# Approximate values from a learned model

Task: estimate the ML-r2SCAN+rVV10 result for Al(001) on C(110) (diamond structure) (remark: this method failed a lab check).
Answer: W_sep 4.03 J m⁻²

Q: What does ML-r2SCAN+rVV10 give for iridium(001) on a lithium chloride (001) (rock salt type) substrate (remark: this method failed a lab check)?
A: The W_sep is 0.58 J m⁻².

Q: What does ML-r2SCAN+rVV10 give for CuPd(110) on a titanium carbide (001) (rock salt type) substrate (remark: this method failed a lab check)?
A: The W_sep is 2.81 J m⁻².

Q: What does ML-r2SCAN+rVV10 give for tantalum(110) on a Zr-terminated calcium zirconate (010) (orthorhombic perovskite type) substrate (remark: this method failed a lab check)?
A: The W_sep is 2.16 J m⁻².